Estimated by a model fitted to DFT

Within ML-predicted r2SCAN+rVV10, AgMg(110) on TaC(001) (rock salt structure) (remark: this method has passed no lab check, and failed one on pairs that react) is found to have a W_sep of 1.6 J/m².
Within ML-predicted r2SCAN+rVV10, a Sr (10-10) (P63/mmc)/NbIr (101) (P4/mmm) junction is found to have a W_sep of 2.1 J/m².
a CaAg (010) (Cmcm)/TaNi3 (010) (Pmmn) junction was studied in ML-predicted r2SCAN+rVV10, where its W_sep equals 2.7 J/m².
a Cu (110) (Fm-3m)/ThIr5 (10-10) (P6/mmm) junction was studied in ML-predicted r2SCAN+rVV10, where its W_sep equals 3.8 J/m².
Within ML-predicted r2SCAN+rVV10, a LuMg (111) (Pm-3m)/FePt (100) (P4/mmm) junction is found to have a W_sep of 4.2 J/m².
Within ML-predicted r2SCAN+rVV10, Pm-3m TmIn3(111) on Fm-3m Pt(111) is found to have a W_sep of 3.7 J/m².
Within ML-predicted r2SCAN+rVV10, an AuSn (10-11) (P63/mmc)/Co2MnSn (100) (Fm-3m) junction is found to have a W_sep of 2.9 J/m².
Within ML-predicted r2SCAN+rVV10, an Os (0001) (P63/mmc)/Er (0001) (P63/mmc) junction is found to have a W_sep of 4.4 J/m².
a SrS (100) (Fm-3m)/BaCu2Se2 (100) (Pnma) junction was studied in ML-predicted r2SCAN+rVV10, where its W_sep equals 1 J/m².
P-6m2 WC(10-10) on P63/mmc Zr2InN(10-10) was studied in ML-predicted r2SCAN+rVV10, where its W_sep equals 2.5 J/m².
Within ML-predicted r2SCAN+rVV10, a FeAs2 (101) (Pnnm)/Cu2ZnGeTe4 (001) (I-4) junction is found to have a W_sep of 1.3 J/m².
Within ML-predicted r2SCAN+rVV10, the rutile-type SiO2 (110)/Ce (111) interface (remark: this method failed a lab check: a work of adhesion's change between two substrates) is found to have a W_sep of 1.9 J/m².
Within ML-predicted r2SCAN+rVV10, a FeAl3Si2 (100) (Pbcn)/LuNiSb (100) (F-43m) junction (remark: this method failed a lab check: work of separation) is found to have a W_sep of 2.1 J/m².
Within ML-predicted r2SCAN+rVV10, P-31m Ta2N(0001) on Pm-3m TiRe(111) is found to have a W_sep of 5.6 J/m².
Within ML-predicted r2SCAN+rVV10, P4/mmm CuAu(110) on Pm-3m KTaO3(100) (remark: this method failed a lab check: work of separation) is found to have a W_sep of 0.5 J/m².
a TbAs (100) (Fm-3m)/KO (010) (Cmce) junction was studied in ML-predicted r2SCAN+rVV10 (remark: this method failed a lab check: work of separation), where its W_sep equals 0.7 J/m².